Output of a DFT surrogate for real and hypothetical materials (not first-principles results).

ZnIn2Si3 in #8 by ML-r²SCAN -> Poisson ratio (ν) 0.270
MgGaAl4 in #51 by ML-r²SCAN -> Poisson ratio (ν) 0.336
cubic perovskite NaNbO3 by ML-r²SCAN -> Poisson ratio (ν) 0.255
SrRhS3 in Pnma by ML-r²SCAN -> Poisson ratio (ν) 0.294
CsBO2 in #140 by ML-r²SCAN -> Poisson ratio (ν) 0.337
Hf8Zn4Si9Ge3 in #12 by ML-r²SCAN -> Poisson ratio (ν) 0.240
VRuF5 in #15 by ML-r2SCAN+U -> Poisson ratio (ν) 0.313
Ba3WO5Br2 in #63 by ML-r²SCAN -> Poisson ratio (ν) 0.323
IrCo3Si2 in #26 by ML-r²SCAN -> Poisson ratio (ν) 0.310
FeZn9In2 in #123 by ML-r²SCAN -> Poisson ratio (ν) 0.359
MnGa2Ni6Te4Rh5 in #166 by ML-r²SCAN -> Poisson ratio (ν) 0.344
Ba3AuP3 in P4/mnc by ML-r2SCAN+rVV10 -> Poisson ratio (ν) 0.300
NbAuZnGa in #146 by ML-r²SCAN -> Poisson ratio (ν) 0.346
Sr2Pt4Ga3Bi in P-4m2 by ML-r²SCAN -> Poisson ratio (ν) 0.407
FeCuB2 in #11 by ML-r²SCAN -> Poisson ratio (ν) 0.263
Y2Pd5Pt5 in #12 by ML-r²SCAN -> Poisson ratio (ν) 0.347
Sr2Zn2AgAu in #174 by ML-r²SCAN -> Poisson ratio (ν) 0.346
La3Pd3Pt in Imm2 by ML-r²SCAN -> Poisson ratio (ν) 0.396
IrFeCoGd in F-43m by ML-r²SCAN -> Poisson ratio (ν) 0.356
TiTaN in #62 by ML-r²SCAN -> Poisson ratio (ν) 0.284
La20Zn8BiPb3 in #6 by ML-r²SCAN -> Poisson ratio (ν) 0.299
LiAl12Cr4Si3 in #123 by ML-r²SCAN -> Poisson ratio (ν) 0.191
LiYS2 in R-3m by ML-r²SCAN -> Poisson ratio (ν) 0.249
InAlS2 in #15 by ML-r2SCAN+rVV10 -> Poisson ratio (ν) 0.273
MnMoGaC in P63mc by ML-r²SCAN -> Poisson ratio (ν) 0.252
AlSbP2Se6 in #63 by ML-r2SCAN+rVV10 -> Poisson ratio (ν) 0.290
Pd12Br5O4F15 in P-1 by ML-r²SCAN -> Poisson ratio (ν) 0.335
MgAg2Ge in #123 by ML-r²SCAN -> Poisson ratio (ν) 0.367
AgAlO2 in #166 by ML-r²SCAN -> Poisson ratio (ν) 0.340
Li2RuH2 in I4/mmm by ML-r²SCAN -> Poisson ratio (ν) 0.216
Al3NbO6 in #3 by ML-r²SCAN -> Poisson ratio (ν) 0.267
Mg3ScRh2 in P4/mmm by ML-r²SCAN -> Poisson ratio (ν) 0.268